compound & method & remark & result \\
\hline
LaBO$_3$(101) [Pnma]/Sc$_4$C$_3$(100) [I$\bar{4}$3d] heterostructure & ML-r²SCAN+rVV10 with HSE06 band edges & - & E$_v$(LaBO$_3$) - E$_v$(Sc$_4$C$_3$) -4.84 eV \\
Pmc21 AlGaN2(010) [wurtzite (10-10)] on Ia-3 Dy2O3(110) & ML-r²SCAN+rVV10 with HSE06 band edges & 4f levels left out & E$_v$(AlGaN$_2$) - E$_v$(Dy$_2$O$_3$) 1.10 eV \\
LiB$_3$O$_5$(100) [Pna2$_1$]/ScN(100) [Fm$\bar{3}$m] heterostructure & ML-r²SCAN+rVV10 with HSE06 band edges & - & E$_v$(LiB$_3$O$_5$) - E$_v$(ScN) -4.23 eV \\
Sr$_2$In$_2$O$_5$(100) [Ima2]/BaTiO$_3$(100) [P4mm] heterostructure & ML-r²SCAN+rVV10 with HSE06 band edges & - & E$_v$(Sr$_2$In$_2$O$_5$) - E$_v$(BaTiO$_3$) 1.83 eV \\